ML-HSE06 with spin–orbit coupling predicts that Ge/Hg0.25Zn0.5Cd0.25S on GaAs(001) (remark: this method failed a lab check) has a conduction band offset of Hg0.25Zn0.5Cd0.25S with respect to Ge of -0.42 eV. ML-HSE06 with spin–orbit coupling predicts that the junction between Ga0.875Al0.125N and In0.0625Al0.1875Ga0.75N, (10−10) orientation, at the in-plane lattice constant of AlN (remark: this method failed a lab check) has a conduction band offset of In0.0625Al0.1875Ga0.75N with respect to Al0.125Ga0.875N of -0.13 eV. ML-HSE06 with spin–orbit coupling predicts that AlP0.75Sb0.25/Al0.8125Ga0.1875As0.75Sb0.25 on GaAs(001) (remark: this method failed a lab check) has a conduction band offset of Al0.8125Ga0.1875As0.75Sb0.25 with respect to AlP0.75Sb0.25 of 0.30 eV. ML-HSE06 with spin–orbit coupling gives the junction between Sn0.125Ge0.875 and In0.875Al0.125As0.3125P0.6875, (001) orientation, at the in-plane lattice constant of Ge (remark: this method failed a lab check) a conduction band offset of In0.875Al0.125As0.3125P0.6875 with respect to Ge0.875Sn0.125 of 0.03 eV. ML-HSE06 with spin–orbit coupling gives the junction between In0.625Ga0.375As0.6875P0.3125 and Al0.9375Ga0.0625As0.8125Sb0.1875, (001) orientation, at the in-plane lattice constant of GaAs (remark: this method failed a lab check) a conduction band offset of Al0.9375Ga0.0625As0.8125Sb0.1875 with respect to In0.625Ga0.375As0.6875P0.3125 of 0.42 eV. ML-HSE06 with spin–orbit coupling gives the junction between ZnTe0.375S0.625 and Ga0.875In0.125As, (001) orientation, at the in-plane lattice constant of InP (remark: this method failed a lab check) a conduction band offset of In0.125Ga0.875As with respect to ZnS0.625Te0.375 of -0.61 eV. ML-HSE06 with spin–orbit coupling predicts that GaAs/Si0.9375Sn0.0625 on GaAs(001) (remark: this method failed a lab check) has a conduction band offset of Si0.9375Sn0.0625 with respect to GaAs of -0.49 eV. ML-HSE06 with spin–orbit coupling predicts that the junction between Al0.25In0.75As and InP0.5625As0.4375, (001) orientation, at the in-plane lattice constant of AlAs0.0625Sb0.9375 (remark: this method failed a lab check) has a conduction band offset of InAs0.4375P0.5625 with respect to In0.75Al0.25As of -0.05 eV. ML-HSE06 with spin–orbit coupling predicts that the junction between Ga0.5625In0.4375As and In0.5625Al0.4375As0.8125P0.1875, (001) orientation, at the in-plane lattice constant of InAs (remark: this method failed a lab check) has a conduction band offset of In0.5625Al0.4375As0.8125P0.1875 with respect to In0.4375Ga0.5625As of 0.54 eV. ML-HSE06 with spin–orbit coupling gives the junction between Al0.1875Ga0.8125As0.8125P0.1875 and Al0.625In0.375As, (001) orientation, at the in-plane lattice constant of AlP0.6875Sb0.3125 (remark: this method failed a lab check) a conduction band offset of In0.375Al0.625As with respect to Al0.1875Ga0.8125As0.8125P0.1875 of 0.06 eV. ML-HSE06 with spin–orbit coupling predicts that the junction between Ge0.9375Si0.0625 and In0.25Ga0.75As0.625P0.375, (110) orientation, at the in-plane lattice constant of Ge (remark: this method failed a lab check) has a conduction band offset of In0.25Ga0.75As0.625P0.375 with respect to Si0.0625Ge0.9375 of 0.03 eV. ML-HSE06 with spin–orbit coupling gives the junction between ZnO and Ga0.875Al0.125N, (0001) orientation, at the in-plane lattice constant of ZnO (remark: this method failed a lab check) a conduction band offset of Al0.125Ga0.875N with respect to ZnO of 0.44 eV. ML-HSE06 with spin–orbit coupling gives the junction between Ga0.75Al0.25As and In0.5Al0.3125Ga0.1875P, (001) orientation, at the in-plane lattice constant of GaAs (remark: this method failed a lab check) a conduction band offset of In0.5Al0.3125Ga0.1875P with respect to Al0.25Ga0.75As of 0.05 eV. ML-HSE06 with spin–orbit coupling predicts that In0.0625Al0.25Ga0.6875N/In0.125Ga0.875N on In0.0625Al0.9375N(0001) (remark: this method failed a lab check) has a conduction band offset of In0.125Ga0.875N with respect to In0.0625Al0.25Ga0.6875N of -0.47 eV. ML-HSE06 with spin–orbit coupling predicts that the junction between In0.75Al0.1875Ga0.0625As0.5P0.5 and Al0.75Ga0.25As0.3125Sb0.6875, (001) orientation, at the in-plane lattice constant of InP (remark: this method failed a lab check) has a conduction band offset of Al0.75Ga0.25As0.3125Sb0.6875 with respect to In0.75Al0.1875Ga0.0625As0.5P0.5 of 0.65 eV. ML-HSE06 with spin–orbit coupling gives AlSb/Zn0.9375Cd0.0625Te on InAs(001) (remark: this method failed a lab check) a conduction band offset of Zn0.9375Cd0.0625Te with respect to AlSb of 0.04 eV.